| Formula | Symmetry | Functional | Conduction-band spin splitting Δ$_c$ [meV] |
|---|---|---|---|
| GaSiS3 | P-31m | ML-r2SCAN + SOC | 0.0 |
| triclinic Ag$_2$AlS$_4$SbTe$_2$Y$_2$ | No. 2 | ML-r2SCAN + SOC | 0.0 |
| monoclinic O$_5$SiTiZn | No. 15 | ML-r2SCAN + SOC | 0.0 |
| tetragonal F$_6$SrTlY | No. 102 | ML-r2SCAN + SOC | 18.9 |
| AsOF | Pna21 | ML-r2SCAN + SOC | 13.7 |
| Sr2C2S | C2/m | ML-r2SCAN + SOC | 0.0 |
| BaRaLaSi4BiO13 | C2/c | ML-r2SCAN + SOC | 0.0 |
| monoclinic Ca$_2$Cs$_3$PaSe$_6$ | No. 12 | ML-r2SCAN + SOC | 0.0 |